Compound  Functional  Areal energy density of the interface [J m-2]
ScPt contact on GaAs (110)  ML-DFT (r2SCAN)  0.4